Values estimated by a neural network for known or invented materials:

[ML-PBEsol] BaZn(PO4)F (P2_1/c, No. 14): cell volume per atom = 14 A^3/atom
[ML-r²SCAN] Mn7GaN2 (P4/mmm, No. 123): cell volume per atom = 12 A^3/atom